Estimated by a model fitted to DFT

compound & method & ideal work of separation [J m⁻²] \\
\hline
P6222 TaGe2(0001) on Pm-3n Nb3Ge(111) & ML-predicted r2SCAN+rVV10 & 3.6 \\